Q: What does ML-PBEsol+U give for Sr$_2$InK$_3$O$_6$ [P4/mmm]?
A: The electronic permittivity is 3.55.

Q: What does ML-r2SCAN+U+rVV10 and HSE06 give for Rb$_3$TlW$_2$Br$_{12}$ [P$\bar{1}$]?
A: The electronic permittivity is 4.02.

Task: estimate the ML-HSE06 result for Be$_3$H$_{10}$Mn$_2$N$_2$Se$_2$ [Cmc2$_1$].
Answer: electronic permittivity 3.88

Task: estimate the ML-r²SCAN result for RaCO$_3$ [R3m].
Answer: electronic permittivity 2.80